{"compound": "ordered Mg0.5Zn0.5O", "space_group": "R3m, #160", "method": "ML-r²SCAN+rVV10", "remark": "without LO-TO splitting", "highest-frequency Γ mode without LO–TO splitting [cm-1]": 568}
{"compound": "LaAgIn4", "space_group": "Cmcm, #63", "method": "ML-r2SCAN", "shear modulus G [GPa]": 24.0}
{"compound": "GaMgAlS4", "space_group": "P4/nnc", "method": "ML-r2SCAN", "ε_inf": 4.66}
{"compound": "Y2LuIr", "space_group": "P4/mmm, #123", "system": "(1 1 1) face", "method": "ML-r2SCAN", "surface energy σ [J m-2]": 1.04}
{"compound": "monolayer WSSe (S side down) on PtTe", "method": "ML-r²SCAN+rVV10", "unrelaxed W_sep [J m-2]": 0.33}
{"compound": "Sr3Ge6B2WS19", "space_group": "P63/mmc", "method": "ML-r2SCAN", "remark": "without LO-TO splitting", "highest-frequency Γ mode without LO–TO splitting [cm-1]": 782}
{"compound": "Cr3In3Te2W4O24", "space_group": "P21, #4", "method": "ML-r2SCAN", "ε_inf": 4.97}
{"compound": "Na0.5Ag0.5Ta0.5Nb0.5O3/LaAlO3, strained to NdGaO3 (001)", "method": "an ML model of a dielectric-dependent hybrid+SOC", "remark": "this method failed a lab check", "barrier height for electrons going from Na0.5Ag0.5Ta0.5Nb0.5O3 to LaAlO3 [eV]": 1.98}
{"compound": "PbAu2F8", "space_group": "I422, #97", "method": "ML-HSE06", "predicted E_gap [eV]": 3.72}
{"compound": "Al0.55Si0.3Hf0.15O0.76N0.65 glass", "method": "ML-r²SCAN+rVV10", "remark": "a learned potential made the glass", "energy of formation [eV per atom]": -2.28}
{"compound": "Na3Ce2AcTe6", "space_group": "C2/m, #12", "method": "ML-r²SCAN+rVV10", "enthalpy of formation [eV per atom]": -1.61}
{"compound": "C6H3OP", "space_group": "Pnma, #62", "method": "ML-r2SCAN", "remark": "without LO-TO splitting", "highest-frequency Γ mode without LO–TO splitting [cm-1]": 3271}